Ba6Sc2Ga4O15 [P2/c]
functional: ML-r2SCAN shifted to the HSE06 gap
refractive index at 589 nm: 1.9

Ca2PPdC3 [C2/m]
functional: ML-r2SCAN meta-GGA
interband ε2 (3 eV): 5.7